These calculated values have been blurred a little, so none is exact

| Formula | System | Method | Result |
|---|---|---|---|
| bcc Nb | Va_{Nb}-mediated Cr_{Nb} diffusion | approximate r2SCAN | migration barrier (in all three dimensions) 0.74 eV |
| monoclinic Ga2O3 | zirconium-iron pair (ZrGa–FeGa) | approximate HSE06 | binding energy (positive if they attract) (Fe_Ga(-1) + Zr_Ga(+1) → Fe_Ga–Zr_Ga(0)) 0.47 eV |